AlSb0.4375As0.5625–Ga0.375In0.625As heterointerface, strained to In0.535Al0.465As (001) by ML-HSE06 + SOC (remark: this method failed a lab check) => conduction band offset (In0.625Ga0.375As relative to AlAs0.5625Sb0.4375) -0.92 eV
amorphous Ge61Nb26Bi13 oxide by ML-r2SCAN+rVV10 (remark: a learned potential made the glass) => Young's modulus of elasticity 50.4 GPa